formula & symmetry & case & theory & remark & result \\
\hline
tetragonal Cu₂MgSe₄Si & I4̄2m, #121 & - & ML-r²SCAN & - & formation energy -0.6 eV per atom \\
monoclinic Rb₂Se₃V & C2/m, #12 & - & ML-r²SCAN & - & hole mass 8 m_e \\
monoclinic F₃Mg₂O₂ & Cc, #9 & - & ML-r2SCAN+U and HSE06 & - & static dielectric constant 5.3 \\
Cm ScAl3N4(010) [wurtzite (11-20)] on F-43m GaSb(110) & - & - & ML-r2SCAN+rVV10 with HSE06 band edges & - & valence offset (film less substrate) -2.5 eV \\
rhombohedral Ca₇F₄₈Nb₂PbW₆ & R3m, #160 & - & ML-HSE06 & - & predicted band gap 2.0 eV \\
monoclinic C₄H₄N₂S₂ & P2₁/c, #14 & (010) facet, from the bulk band edges & ML-HSE06 & - & ionization energy 6.0 eV \\
Si₀.₄₆₈₇₅Ge₀.₅Sn₀.₀₃₁₂₅–AlAs₁₋ₓSbₓ (x = 0.0625) heterointerface on a (110) Si₀.₅Ge₀.₅ substrate & - & - & ML-HSE06 + spin-orbit coupling & this method failed a lab check & electron barrier from the first layer into the second -0.1 eV \\
monoclinic Mn₂NiSb₆ & C2/m, #12 & - & ML-r²SCAN & - & shear modulus 31 GPa \\
amorphous Ti0.8Sc0.2O1.9 on 4H-SiC & - & - & ML-r2SCAN with hybrid band edges & a learned potential made the glass; this method failed a lab check & electron barrier -0.4 eV \\
orthorhombic GeIn₂Ti & Pmmn, #59 & - & ML-r²SCAN & - & plasma frequency 3.7 eV \\
amorphous HfAlMgOx (Hf:Al:Mg = 59:20:21) & - & - & ML-r²SCAN & a learned potential made the glass & static dielectric constant 16 \\
In₀.₃₁₂₅Ga₀.₆₈₇₅As₀.₇₅Sb₀.₂₅–InₓGa₁₋ₓAs (x = 0.25) heterointerface on a (001) GaAs substrate & - & - & ML-HSE06 + spin-orbit coupling & this method failed a lab check & electron barrier from the first layer into the second 0.0 eV \\